ML estimates for real and hypothetical materials:

Calculations on monolayer WSSe (S side down) on Tl(10-10) with ML-r2SCAN+rVV10 yield a work of separation without relaxation of 0.41 J m⁻².

Calculations on the Cd (0001)/single-layer h-BN contact with ML-r2SCAN+rVV10 yield a work of separation without relaxation of 0.32 J m⁻².